{"formula": "Na3TaS4", "sg": "P-421c", "case": "(110) surface, from the bulk band edges", "xc": "ML-r2SCAN+rVV10", "IP [eV]": 5.13}
{"formula": "C₈H₆Cl₂O₂(101) surface", "sg": "P1̄, No. 2", "case": "from the bulk band edges", "xc": "ML-HSE06 hybrid DFT", "IP [eV]": 6.61}
{"formula": "Be₂Sn₂As₃Sb(001) surface", "sg": "C2, No. 5", "case": "from the bulk band edges", "xc": "ML-r2SCAN meta-GGA", "IP [eV]": 4.51}
{"formula": "RhO2", "sg": "P21/c", "case": "(10-1) surface, from the bulk band edges", "xc": "ML-r2SCAN meta-GGA", "IP [eV]": 6.55}